Estimated by a model fitted to DFT

compound	symmetry	case	theory	remark	result
h-boron nitride	-	Ni_i-Sr_B complex	surrogate HSE06	-	pairing energy (neutral pair from neutral constituents, positive means attraction) 3.22 eV
zinc-blende ZnTe	#216	bromine interstitial migration, q=-1	ML-estimated HSE06	-	migration barrier 0.83 eV
monoclinic zirconium(IV) oxide	#14	Ta_Zr-Li_Zr complex	ML-HSE06	shallow levels aren't counted	charge-state transition level (+/0) under the CBM 4.28 eV
ZB gallium monoarsenide	-	K_i-Zn_Ga complex	estimated HSE06	-	pairing energy (Zn_Ga⁻ + K_i⁺ ⇌ (Zn_Ga–K_i)⁰, positive means attraction) 0.42 eV
wurtzite beryllium monoxide	#186	C_O-C_O complex	ML-HSE06	shallow levels aren't counted	charge-state transition level (0/-) referenced to the VBM 4.97 eV
zinc-blende SiGe	F-43m	As on Si's site next to N on Ge's site, an ordered alloy	ML-HSE06	-	pairing energy (neutral pair from neutral constituents, positive means attraction) 1.58 eV
fcc platinum	#225	migration of the Ba_Pt–Va_Pt pair	ML-r²SCAN	-	migration barrier 2.02 eV
beta-Si3N4	P63/m	O on N's site next to S on N's site	surrogate HSE06	shallow levels aren't counted	charge-state transition level (2+/0) referenced to the VBM 3.06 eV
HfSiO4	I41/amd	As on O's site next to Sn on Hf's site	ML-predicted HSE06	shallow levels aren't counted	charge-state transition level (-/3-) referenced to the VBM 5.73 eV
diamond cubic elemental silicon	-	K_i-S_Si complex	ML-estimated HSE06	-	pairing energy (neutral pair from neutral constituents, positive means attraction) 0.8 eV
fcc metallic silver	#225	migration of the Br_Ag–Va_Ag pair	surrogate r²SCAN	-	migration barrier 0.59 eV
4H-carborundum	-	Pd_Si-Cl_C complex	estimated HSE06	shallow levels aren't counted	charge-state transition level (2+/+) referenced to the VBM 0.97 eV
zinc-blende aluminium arsenide	#216	migration of the C_As–Va_As pair, q=+2	ML-predicted r²SCAN	-	migration barrier 2.31 eV
zinc-blende ZnSe	#216	migration of the Ti_Zn–Va_Zn pair, q=-2	ML-predicted r²SCAN	-	migration barrier 1.5 eV
wurtzite GaN	P63mc	Fe on Ga's site next to Y on Ga's site	estimated HSE06	shallow levels aren't counted	charge-state transition level (+/0) referenced to the VBM 0.06 eV
alpha-SnO	P4/nmm	vacancy of Sn next to interstitial C	ML-estimated HSE06	-	pairing energy (neutral pair from neutral constituents, positive means attraction) 3.86 eV
HfO2	Pca21	Be on Hf's site next to interstitial Cr	estimated HSE06	shallow levels aren't counted	charge-state transition level (3-/4-) under the CBM 0.33 eV
rhombohedral lanthanum aluminium oxide	#167	nitrogen interstitial migration, q=+1	estimated r²SCAN	-	migration barrier 1.9 eV
cubic boron monoarsenide	-	S_As-Nb_B complex	ML-estimated HSE06	-	pairing energy (Nb_B⁰ + S_As⁺ ⇌ (Nb_B–S_As)⁺, positive means attraction) 0.86 eV
cubic Y2O3	Ia-3	P on Y's site next to P on Y's site	surrogate HSE06	-	pairing energy (neutral pair from neutral constituents, positive means attraction) 1.98 eV
ceria (CeO2)	Fm-3m	F on O's site next to Ta on Ce's site	ML-HSE06	shallow levels aren't counted	charge-state transition level (2+/+) referenced to the VBM 3.1 eV
diamond-cubic Ge	Fd-3m	S on Ge's site next to interstitial Li	ML-HSE06	-	pairing energy (S_Ge⁰ + Li_i⁺ ⇌ (S_Ge–Li_i)⁺, positive means attraction) 0.61 eV
bixbyite In2O3	Ia-3	Ge on In's site next to S on O's site	ML-predicted HSE06	-	pairing energy (Ge_In⁺ + S_O⁰ ⇌ (Ge_In–S_O)⁺, positive means attraction) 0.36 eV
alpha-calcium difluoride	-	Mn_i-Ca_F complex	ML-estimated HSE06	-	pairing energy (neutral pair from neutral constituents, positive means attraction) 2.16 eV